Learned estimates of DFT results for known or invented materials

Task: estimate the ML-r2SCAN on a learned potential's paths result for Sr migration by the vacancy mechanism in Sr3BiN [Pm-3m] (charge: 2, path: the easiest).
Answer: migration energy ΔEm 0.79 eV

Q: What does an ML model of the study of a defect (r2SCAN, against HSE06's band edges, with one trapped carrier's self-interaction removed) give for Hᵢ in strontium tin oxide (Sr₂SnO₄) [P4₂/ncm] (remark: further charges may be stable)?
A: The defect formation energy at mid-gap under the most favorable growth conditions is 0.41 eV.

Q: What does ML-HSE06 + SOC give for an AlP/GaAsP (P content 12.5%) heterostructure, coherently strained to (001)-oriented AlP (remark: this method failed a lab check)?
A: The ΔEv (AlP relative to GaAs₀.₈₇₅P₀.₁₂₅) is -1.24 eV.

Task: estimate the ML-r2SCAN result for lithium mercury titanium oxide (Li₂HgTiO₄) [I4̄2m].
Answer: static relative permittivity 12.6

Q: What does ML-r2SCAN give for Y3Ca4In2 [C2/m]?
A: The plasma frequency is 1.74 eV.

Task: estimate the ML-r2SCAN result for yttrium bismuth phosphide (Y₄BiP₂) [Cmcm] (remark: without LO-TO splitting).
Answer: highest optical phonon frequency at Γ 308 1/cm

Q: What does ML-r2SCAN+rVV10 with HSE06 band edges give for Sᵢ in Tl₂P₂S₆ [Immm] (defect formation energy minimized over growth conditions) (remark: further charges may be stable)?
A: The formation energy with the Fermi level at midgap is 0.56 eV.

Task: estimate the ML-HSE06 result for LaHS [P6₃/mmc].
Answer: estimated band gap 3.11 eV

Q: What does ML-r2SCAN+rVV10 give for glassy Ca₀.₆₂Si₀.₃₈O₀.₇₇₈N₀.₄₀₁ (remark: a learned potential made the glass)?
A: The Young's modulus (Y) is 92 GPa.

Task: estimate the ML-r2SCAN result for the (212) surface of lanthanum nickel silver carbide (La₂NiAgC) [P4/mmm].
Answer: surface energy per unit area 1.02 J m-2

Q: What does ML-HSE06 give for TcHBrCl₆ [P1]?
A: The estimated band gap is 2.74 eV.

Task: estimate the ML-r2SCAN+rVV10 result for glassy 85.1HfO₂·13.2B₂O₃·1.7Ta₂O₅ (remark: a learned potential made the glass).
Answer: formation energy E_f -3.47 eV/atom